Surrogate-model predictions

Task: estimate the ML-estimated HSE06 result for the N_C-Mn_i complex in 3C-SiC.
Answer: binding energy (positive if they attract) (N_C(+1) + Mn_i(+1) → N_C–Mn_i(+2)) -0.34 eV

Task: estimate the ML-estimated HSE06 result for a single N interstitial as a nearest neighbour of Ba on the Hf sublattice in m-HfO2.
Answer: stabilization energy of the pair in Ba_Hf(-2) + N_i(-1) → Ba_Hf–N_i(-3) 0.1 eV

Q: What does ML-estimated HSE06 give for the Ca_Ga-Ge_Ga pair in wurtzite GaN?
A: The binding energy with the Fermi level at the valence band's top is 0.23 eV.